Calculated results with some random noise added

1. cubic Y2O3, oxygen divacancy: approximate HSE06 hybrid DFT binding energy (positive if they attract) (v_O(+2) + v_O(+2) → v_O–v_O(+4)) -1.06 eV
2. θ-Al2O3, interstitial hydrogen (H_i) diffusion, +1 charge state: approximate r2SCAN meta-GGA migration barrier (along [0 1 0]) 0.16 eV